Machine-learning estimates, not calculations

ZnO, Ca_Zn-Se_O associate by ML-estimated HSE06 hybrid DFT (remark: shallow levels aren't counted) -> (0/+1) CTL above the VBM 0.48 eV